Properties predicted by machine learning for materials that may not exist (not first-principles results).

ML WSSe (S side down)/Ag (100) was studied in ML-r2SCAN+rVV10, where its Wad (unrelaxed) equals 0.70 J/m2.
Within ML-r2SCAN+rVV10, Ti in dilute solid solution in rhombohedral Bi (R-3m, no. 166) is found to have a solution energy relative to the elemental solute of 1.36 eV.